Formula	Space group	Functional	Remark	Result
Mg2P2	P63/mmc	ML-r²SCAN+rVV10	-	incompressibility 72 GPa
CdSe(000-1) covered by Ta2Co	-	ML-r²SCAN with HSE06 band edges	this method failed a lab check	electron injection barrier 0.19 eV